Surrogate-model predictions

According to ML-estimated HSE, Si on C's site next to interstitial Cu in 4H-SiC (P63mc) has a pairing energy (energy cost of separating the pair) for Si_{C}⁰ + Cuᵢ⁺¹ → (Si_{C}-Cuᵢ)⁺¹ of 0.46 eV.
At the surrogate HSE level, a N–Sn defect pair (NO–SnHf) in monoclinic HfO₂ (remark: shallow levels aren't counted) shows a charge-state transition level (+3/+2) referenced to the VBM of 1.4 eV.